Q: What does ML-r2SCAN+U give for Cu3 Li2 O12 Sr3 Ti4 (space group C2/m, No. 12) (remark: without LO-TO splitting)?
A: The top zone-centre optical mode is 748 cm^-1.

Q: What does ML-DFT-HSE06 give for Al7 Mo12 O48 Pt1 (space group P1, No. 1)?
A: The predicted band gap E$_g$ is 2.26 eV.